Calculated results with some random noise added

Task: estimate the approximate HSE06 result for the first-neighbour pair formed by a single Sn atom replacing Hf and a single Lu atom replacing Hf in monoclinic HfO2.
Answer: energy gain upon Lu_Hf(0) + Sn_Hf(0) → Lu_Hf–Sn_Hf(0) 0.45 eV

Q: What does approximate HSE06 give for the C_Al-Ga_Al pair in α-Al2O3 (remark: C_Al–Ga_Al(-1) has rearranged away from the named sites)?
A: The energy lowering upon pairing, C_Al(-1) + Ga_Al(0) → C_Al–Ga_Al(-1) is 0.22 eV.

Task: estimate the approximate HSE06 result for vacancy-mediated tellurium diffusion in GaAs in F-43m (zinc-blende, on As's site, paired with a vacancy of As, charge +2) (remark: The guest and the vacancy have formal charges of one sign, so they may repel, and be kept together only by the definition; The lowest form's or the saddle's largest moves, in the smaller cell and then in HSE06, add up to over 0.8 Å, so HSE06's value is less sure).
Answer: long-range migration barrier (in all three dimensions) 2.95 eV

Q: What does approximate HSE06 give for a single Zn atom replacing Ga directly beside the Mg-on-Zn substitution in InGaZnO4 in P2/m (an ordered alloy)?
A: The 0/-1 level, VBM-referenced is 0.43 eV.

Task: estimate the approximate HSE06 result for the Zn_Al substitutional defect immediately neighbouring a vacancy on the N sublattice in wurtzite AlN.
Answer: binding energy (positive if they attract) (Zn_Al(-1) + v_N(0) → Zn_Al–v_N(-1)) 0.54 eV

Task: estimate the approximate HSE06 result for a nearest-neighbor pair of substitutional zirconium on the gallium sublattice and calcium replacing a gallium atom in β-Ga2O3.
Answer: binding energy (positive if they attract) (Ca_Ga(-1) + Zr_Ga(+1) → Ca_Ga–Zr_Ga(0)) 0.6 eV

Q: What does approximate HSE06 give for N at a site normally held by O and the B-on-Si substitution side by side in α-quartz SiO2 (remark: B_Si–N_O(+3) may not be converged; the host may rearrange around B_Si–N_O(+3))?
A: The binding energy (positive if they attract) (Fermi level at the valence band's top) is 3.03 eV.

Task: estimate the approximate HSE06 result for a nearest-neighbor pair of the Ga vacancy and a Cd atom occupying a Ga site in wurtzite GaN in P63mc (remark: Cd_Ga–v_Ga(-4) may not be converged; Cd_Ga–v_Ga can rearrange into a lower defect).
Answer: pair binding energy for a Fermi level at the conduction band's bottom -1.91 eV

Q: What does approximate HSE06 give for N on Ge's site in diamond-cubic Ge?
A: The transition level below conduction band (+1/0) is -0.08 eV.

Task: estimate the approximate HSE06 result for the F_O-V_O pair in rutile GeO2.
Answer: ε(+1/0) above the valence band maximum 3.39 eV

Task: estimate the approximate HSE06 result for P interstitial, q = +5 in bixbyite In2O3 (remark: r2SCAN's barrier changed by -0.57 eV from the smaller supercell to the larger, so it may not be converged in the cell's size).
Answer: activation energy for migration (in all three dimensions) 1.77 eV

Q: What does approximate HSE06 give for the Cd_In-Zn_In pair in zinc-blende InP?
A: The binding energy with the Fermi level at the conduction band's bottom is -0.11 eV.

Task: estimate the approximate HSE06 result for a nearest-neighbor pair of a missing carbon atom and phosphorus replacing a silicon atom in 3C-SiC.
Answer: defect-pair binding energy for P_Si(+1) + v_C(0) + e⁻ → P_Si–v_C(0) 1.2 eV

Q: What does approximate HSE06 give for As atom at an interstitial site carrying total charge +3 in ZnO (wurtzite) (remark: In r2SCAN a form with the displaced host atom further from the guest, or the host further rearranged, lies up to 0.4 eV below the lowest compact form)?
A: The migration barrier (within the (0 0 1) plane) is 1.07 eV.

Task: estimate the approximate HSE06 result for P migration by the interstitial mechanism in Sc2O3 in Ia-3 (bixbyite, charge +5) (remark: r2SCAN's barrier changed by -0.66 eV from the smaller supercell to the larger, so it may not be converged in the cell's size).
Answer: activation energy for migration (in all three dimensions) 2.45 eV

Q: What does approximate HSE06 give for the 1NN complex of the V_Ti defect with F occupying one O site in anatase TiO2 in I41/amd (remark: the host may rearrange around F_O–v_Ti(+2); the host may rearrange around F_O–v_Ti(+1))?
A: The transition level for +2/+1 relative to the VBM is 0.25 eV.